Estimates for ideal, clean interfaces

crystal & functional & remark & work of separation [J/m²] \\
\hline
orthorhombic Bi2MoO6(120) grown on tetragonal Cu2HgGeS4(103) & ML-r²SCAN+rVV10 & - & 0.61 \\
face-centered cubic Au(111) grown on tetragonal YPO4(110) & ML-r²SCAN+rVV10 & this method failed a lab check: work of separation & 0.58 \\